These calculated values have been blurred a little, so none is exact

HfO2 (space group No. 29), F-vacancy pair (F_{O}–v_{O}) | approximate HSE06 hybrid DFT | transition level above valence band (+1/0) 4.93 eV
α-Al2O3 (space group No. 167), Cl-Si pair (Cl_{O}–Si_{Al}) | approximate HSE06 hybrid DFT | transition level above valence band (0/-1) 6.88 eV
HfZrO4 (space group No. 7), Ga atom occupying a Hf lattice site, ordered alloy phase | approximate HSE06 hybrid DFT (remark: some electrons of Ga_Hf(-3) may be the host's own; the host may rearrange around Ga_Hf(-3)) | transition level above valence band (-1/-3) 5.5 eV